Approximate values from a learned model for possibly hypothetical materials:

Crystal	Symmetry	Case	Method	Remark	Result
Sb3Tl gate electrode on ZrO2	-	-	ML-r2SCAN	a learned potential made the glass	rigid work of separation 0.34 J/m²
Chevrel-phase Mo3Te4 (01-12) with a rock-salt NdTe (100) overlayer	-	-	ML-r2SCAN+rVV10	this method failed a lab check	ideal work of separation 1.10 J/m²
MnBeBIr6W3(102) surface	Amm2, no. 38	-	ML-r2SCAN	-	surface energy 2.93 J/m²
crystalline W3TaC4 gate electrode on Al2O3	-	-	ML-r2SCAN	a learned potential made the glass; this method failed a lab check	effective gate work function φm,eff 4.03 eV
LiHf2(AsO4)3	R-3c, no. 167	Fe at the Hf position	ML-HSE06	further charges may be stable	(0/-1) charge transition level above the VBM 1.14 eV
ZnH12C6S2O14	P-1, no. 2	-	ML-r2SCAN+rVV10	-	conduction-band effective mass 7.7 m₀
CoTi2S4	C2/m, no. 12	-	ML-r2SCAN	-	ρ(300 K) 92 uOhm cm
Cu3(OH)2I4	Pnnm	-	ML-HSE06	-	estimated VBM–CBM gap 1.26 eV
amorphous W56Zr32Bi12 oxide	-	-	ML-r2SCAN with HSE06's shift	a learned potential made the glass; this method failed a lab check	estimated Eg (Tauc) 4.09 eV
Sr2HgAsP(110) surface	Cmc2_1, no. 36	-	ML-RPBE	-	RPBE adsorption energy of H 0.17 eV
Ba3Al2(PO4)4	P-1	-	ML-r2SCAN	-	estimated VBM–CBM gap 6.06 eV
rutile CoF2 (100) with a fcc Ag (100) overlayer	-	-	ML-r2SCAN+rVV10	this method failed a lab check	ideal work of separation 0.61 J/m²
HfS5	Cmcm, no. 63	neutral missing Hf atom, Hf-rich chemical potentials	ML-r2SCAN+rVV10	-	energy of formation 7.40 eV
C12H16N2O4S	C2, no. 5	S–H antisite pair, charge: 0	ML-r2SCAN+rVV10	-	E_f (close antisite pair) 1.16 eV
CdReO4Cl	C2/m	(20-1) surface	ML-r2SCAN	-	E_vac − E_VBM 8.24 eV
CoFeF6	P-1, no. 2	-	ML-r2SCAN+U and HSE06	-	low-frequency dielectric constant 8.3